Estimated by a model fitted to DFT

Task: estimate the ML-r2SCAN+rVV10 result for the corundum-structured In2O3(11−20)–Ag(111) interface (remark: this method failed a lab check: a work of adhesion's change between two substrates).
Answer: W_sep 1.08 J/m^2

Task: estimate the ML-r2SCAN+rVV10 result for LaMg(100) covered by Mo3Ge(100).
Answer: W_sep 2.79 J/m^2

Q: What does ML-r2SCAN+rVV10 give for Pm-3n V3Si(110) on P63/mmc Ti2GaN(0001)?
A: The W_sep is 4.2 J/m^2.

Q: What does ML-r2SCAN+rVV10 give for I41/amd YSi2(001) on F-43m BeSe(110) (remark: this method failed a lab check: work of separation)?
A: The W_sep is 0.34 J/m^2.

Q: What does ML-r2SCAN+rVV10 give for the HfGeO4(112)–Al3Sc(111) interface (remark: this method failed a lab check: a work of adhesion's change between two substrates)?
A: The W_sep is 2.24 J/m^2.

Task: estimate the ML-r2SCAN+rVV10 result for Pm-3m NbO(100) on P63/mmc SrCuAs(10-10) (remark: this method failed a lab check: work of separation).
Answer: W_sep 1.73 J/m^2

Q: What does ML-r2SCAN+rVV10 give for ZnSe2(100) covered by RbCl(100)?
A: The W_sep is 0.26 J/m^2.

Task: estimate the ML-r2SCAN+rVV10 result for Ti3AlC(111) covered by Rh(110).
Answer: W_sep 5.89 J/m^2

Q: What does ML-r2SCAN+rVV10 give for CuAu3(100) covered by Rh(111)?
A: The W_sep is 3.56 J/m^2.

Task: estimate the ML-r2SCAN+rVV10 result for K(110) covered by Pd7Se2(001).
Answer: W_sep 1.52 J/m^2

Task: estimate the ML-r2SCAN+rVV10 result for Hf(10-10) covered by NdPt2(110).
Answer: W_sep 4.12 J/m^2

Task: estimate the ML-r2SCAN+rVV10 result for V2AlC(10-10) covered by Be(0001).
Answer: W_sep 2.31 J/m^2

Task: estimate the ML-r2SCAN+rVV10 result for Pd13Te3(100) covered by TmIn3(100).
Answer: W_sep 3.28 J/m^2

Task: estimate the ML-r2SCAN+rVV10 result for PrMg2(110) covered by CuAl(11-2).
Answer: W_sep 2.73 J/m^2

Q: What does ML-r2SCAN+rVV10 give for Nb5Te4(100) covered by MnPd(110)?
A: The W_sep is 1.15 J/m^2.

Task: estimate the ML-r2SCAN+rVV10 result for Mo5Si3(100) covered by In(110).
Answer: W_sep 2.78 J/m^2

Task: estimate the ML-r2SCAN+rVV10 result for Ti3InN(111) covered by TbZn(111).
Answer: W_sep 2.9 J/m^2

Q: What does ML-r2SCAN+rVV10 give for orthorhombic BiVO4(010) covered by TiB2(0001) (remark: this method failed a lab check: work of separation)?
A: The W_sep is 3.83 J/m^2.

Task: estimate the ML-r2SCAN+rVV10 result for SrZnO2(001) covered by SrPd2(111) (remark: this method failed a lab check: work of separation).
Answer: W_sep 1.41 J/m^2

Q: What does ML-r2SCAN+rVV10 give for Nb3Te4(10-10) covered by HfC(100)?
A: The W_sep is 1.35 J/m^2.

Task: estimate the ML-r2SCAN+rVV10 result for t-ZrO2(001) covered by ZnO(10-10).
Answer: W_sep 1.4 J/m^2

Task: estimate the ML-r2SCAN+rVV10 result for Ti2C(100) covered by Ag(100).
Answer: W_sep 2.13 J/m^2

Task: estimate the ML-r2SCAN+rVV10 result for Fe(110) covered by CoSi(100).
Answer: W_sep 3.95 J/m^2

Q: What does ML-r2SCAN+rVV10 give for Pt2Si(112) covered by BaNb4O6(100)?
A: The W_sep is 2.98 J/m^2.